These calculated values have been blurred a little, so none is exact

Formula  Case  Theory  Remark  E$_{bind}$ for neutral defects (energy released on pairing) [eV]
wurtzite gallium mononitride  beryllium interstitial paired with lithium on the gallium site  approximate HSE06  Li_Ga–Be_i(0) can rearrange into a lower defect; Li_Ga–Be_i(0) is lower with its parts further apart; Li_Ga–Be_i can rearrange into a lower defect  8.44